Surrogate-model predictions

VRh3 (111)/cubic zinc sulfide (110) stack by estimated r²SCAN+rVV10 (remark: this method failed a lab check: work of separation) → interface separation energy 1.9 J m-2